Machine-learning estimates for real and hypothetical materials (not first-principles results):

ML-r2SCAN+rVV10 with HSE06 band edges run on Rh (100) on a SnO2 (100) substrate (remark: this method failed a lab check) finished: n-type barrier height = 0.12 eV
ML-r2SCAN+rVV10 run on C16H26Cl2CoN2O2 (P-1, no. 2) finished: hole effective mass mp* = 27.5 m0
ML-r²SCAN run on CaAs2O6(10-11) surface (P-31m, no. 162) finished: ionization potential = 7.39 eV
ML-r²SCAN run on Sr3YPt8 (R3m), neutral Pt vacancy, Pt-rich finished: formation energy = 1.84 eV